These calculated values have been blurred a little, so none is exact.

As for a substitutional Be impurity (Ga or In site) at the In0.25Ga0.75N/GaN(0001) interface (at a coverage of 0.95 × 10¹⁴ atoms cm⁻²), the segregation energy (from the interior of GaN) with approximate r²SCAN comes out at -0.28 eV.
System: B in place of Al or Ga at the interface of AlN on GaN(0001) (2.85×10¹⁴ per cm²); functional: approximate r²SCAN; energy relative to the main interface site (in place of Al, in the interior of AlN): 0.17 eV.
The segregation energy (from the interior of Si) for an interfacial Zn_Ge or Zn_Si defect in the Si0.5Ge0.5/Si(110) heterostructure (at a coverage of 1.19 × 10¹⁴ atoms cm⁻²) (remark: the alloy is an ordered stand-in), according to approximate r²SCAN, is about -0.4 eV.
Result for vacancy-assisted diffusion of substitutional manganese on titanium sites in rock-salt TiC (remark: The search reached its limit of time before it had tried every likely hop, so a lower path is likelier than usual; The C atoms round a vacancy of Ti can bond to each other in many ways, of which a search meets only some), approximate r²SCAN level, migration barrier (in all three dimensions): about 6.67 eV.
The value we adopt for the approximate r²SCAN (VASP, relaxed, k points: 6) segregation energy from the bulk of the P-for-Si substitution at plane 5, site 1 (4-fold coordinated by Si) in a-Ti0.50Si0.50-on-Si contact sample 17 is -0.3 eV.
Method: approximate HSE06; property: binding energy (positive if they attract) (between neutral defects); structure: the indium-nitrogen pair (InSi–NSi) in diamond cubic Si (Fd-3m, cubic); value: 1.2 eV.
The approximate HSE06 functional places the binding energy (positive if they attract) (Fermi level at the conduction band's bottom) for the silicon-hydrogen pair (Si_B–H_i) in BN (F-43m, cubic) at about 1.94 eV.
The entry for the interface of Ga0.5Al0.5Sb with InSb0.125As0.875, strained to Al0.3125Ga0.6875Sb (001) records the approximate HSE06 + spin-orbit coupling hole barrier from the first layer into the second as 0.3 eV.
Checked the approximate r²SCAN transition level above valence band (0/-1) for substitutional aluminum on the silicon site (AlSi) in sinoite (Si2N2O) and got about 0.50 eV.
Entry for the magnesium-hydrogen pair (Mg_Cu–H_i) in cuprite (Cu2O) (remark: the host may rearrange around Mg_Cu–H_i(0); the host may rearrange around Mg_Cu(-1); the host may rearrange around H_i(-1)): approximate HSE06 binding energy (positive if they attract) (Fermi level at the conduction band's bottom) = about 1.4 eV.
In approximate r²SCAN, the transition level above valence band (+1/-1) associated with Be on Ga's site next to C on O's site in beta-Ga2O3 (C2/m) is 2.37 eV.
The entry for beryllium incorporated on aluminum, gallium or indium sites at the interface between In0.5Al0.5P and the In0.5Ga0.5P(001) substrate (at a coverage of 1.55 × 10¹⁴ atoms cm⁻²) records the approximate r²SCAN energy relative to the main interface site (in place of Al, in the interior of In0.5Al0.5P) as 0.17 eV.
In the case of a substitutional B impurity (Al or Ga site) at the Al0.25Ga0.75N/GaN(0001) interface (at a coverage of 0.71 × 10¹⁴ atoms cm⁻²), the segregation energy (from the interior of Al0.25Ga0.75N) from approximate r²SCAN is about 0.08 eV.
If approximate r²SCAN is used for migration of the platinum interstitial in β-Ga2O3 (neutral), the resulting upper bound on the migration barrier (within the (2 0 -1) plane) is about 2.55 eV.
For the metastable transition level below conduction band (+2/+1) of the phosphorus-phosphorus pair (PSi–PSi) in α-quartz SiO2 (P3221, trigonal), approximate HSE06 yields 2.80 eV.
Estimated hole barrier from the first layer into the second for the interface of Ga0.75In0.25P with Al0.875In0.125P, strained to GaAs (110) (approximate HSE06 + spin-orbit coupling): about 0.45 eV.
For the vacancy-hydrogen pair (V_O–H_i) in bixbyite Y2O3 (remark: the atom fills the vacancy), approximate HSE06 gives the binding energy (positive if they attract) (between neutral defects) as 2.9 eV.
